Surrogate-model predictions

Formula; Symmetry; System; Functional; Remark; Result
baddeleyite (ZrO2); -; Ga_O-O_Zr complex; estimated HSE06; -; energy lowering upon pairing, Ga_O(-2) + O_Zr(-3) → Ga_O–O_Zr(-5) 2.1 eV
zinc-blende ZnS; -; B_Zn-V_S pair; estimated HSE06; shallow levels aren't counted; 0/-1 thermodynamic level (from VBM) 2.64 eV
α-Al2O3; -; complex of Sn occupying one Al site and the Mg_Al substitutional defect at nearest-neighbour separation; estimated HSE06; -; Fermi-level-dependent binding energy at the conduction band's bottom -0.31 eV
zinc-blende CdTe; F-43m; nearest-neighbour configuration of the O_i defect and Re at a site normally held by Cd; ML-predicted HSE06; -; fixed-charge binding energy (q = +1) 0.26 eV